{"compound": "Ba3Lu2TcO9", "space_group": "P-3m1", "method": "ML-r²SCAN", "predicted E_gap [eV]": 0.00}